Within ML-DFT-r2SCAN, a ScAg contact to Ga2AsSb(001) is found to have an interfacial energy per unit area (γ_int) of -0.9 J/m^2. Within ML-DFT-r2SCAN, an YTe contact to AlN(0001) is found to have an interfacial energy per unit area (γ_int) of 1.3 J/m^2. a ScIr contact to c-BN(110) was studied in ML-DFT-r2SCAN, where its interfacial energy per unit area (γ_int) equals 2.9 J/m^2. an AuGa contact to AlGaSb2(001) was studied in ML-DFT-r2SCAN, where its interfacial energy per unit area (γ_int) equals 0.5 J/m^2.